Learned estimates of DFT results for materials that may not exist (not calculations)

According to ML-r2SCAN+rVV10 with HSE06 band edges, the InSe(0001) (P-6m2)/CuInSe2(110) (I-42d) heterointerface has a valence offset (film less substrate) of -0.19 eV.
At the ML-r2SCAN+rVV10 with HSE06 band edges level, the LaOCl(001) (P4/nmm)/FeP2(101) (Pnnm) heterointerface shows a valence offset (film less substrate) of -2.61 eV.